Rough figures, taken from calculations and perturbed at random.

Question: For F in Pt at 600 K, what is the ΔG_seg (bulk → GB) in approximate r2SCAN meta-GGA? Answer: about -0.3 eV.
Property: ΔG_seg (bulk → GB); system: Bi in the Pd matrix (T = 700 K); approximate r2SCAN meta-GGA value: about -0.55 eV.
Here the ΔG_seg (bulk → GB) for Fe in Mo at 800 K is given by approximate r2SCAN meta-GGA as -0.80 eV.
For a system consisting of F in Mo at 600 K, the approximate r2SCAN meta-GGA ΔG_seg (bulk → GB) is -3.18 eV.
Note that the approximate r2SCAN meta-GGA ΔG_seg (bulk → GB) for Bi in the Ti matrix (T = 450 K) is about -0.62 eV.
